Approximate values from a learned model for possibly hypothetical materials (not simulated directly):

Compound; Theory; Remark; Electron Schottky barrier [eV]
diamond(110)/nickel diarsenide interface; ML-r²SCAN with HSE06 band edges; this method failed a lab check; 4.1